Wherever a method is named below, the value is a machine-learned estimate of what it would give, not a calculation or measurement. Some random noise has been added.

The ML-predicted HSE result for the trapping energy (energy released when the neutral cluster binds one more neutral interstitial) of interstitial Nb bound to the vacancy-centred Se3V cluster in Ge is 1.89 eV.
If you need the binding energy (positive if they attract) (between neutral defects) for Al on Ge's site next to interstitial W in zinc-blende SiGe (F-43m, an ordered alloy), ML-predicted HSE gives 1.4 eV.
Result for C on Ge's site next to Ta on Ge's site in diamond-cubic Ge (Fd-3m), ML-predicted HSE level, complex binding energy (neutral pair from neutral constituents, > 0 is attractive): 1.72 eV.
Next is an interstitial niobium atom adjacent to a vacant zinc site (Nb_i–Va_Zn) in wurtzite zinc oxide, where ML-predicted HSE puts the pair binding energy for neutral defects (energy released on pairing) at 7.9 eV.
ML-predicted r²SCAN puts the impurity-modified work of separation for Bi(0001) bonded to HfSi$_2$(111) (C49 type) with a sheet density of 5.3e14 S atoms per cm² in between (remark: not checked against measurements) at 0.2 J/m2.
The bulk-to-interface transfer energy (dopant energy at the best interface site minus that in the semiconductor) that ML-predicted r²SCAN assigns to a single S atom replacing Si in the interfacial region of Sc$_2$Pt/Si(111) (remark: an idealized interface) is -2.1 eV.
In the case of one Na atom in an interstitial position in the interfacial region of La$_5$Si$_3$/Si(001) (remark: an idealized interface), the minimum segregation energy (interface minus semiconductor interior, at the most favourable site) from ML-predicted r²SCAN is -0.85 eV.
At the ML-predicted HSE level, the Eb for neutral defects (energy cost of separating the pair) for interstitial B complexed with a Co substitutional on Si in 4H-silicon carbide is about 4.72 eV.
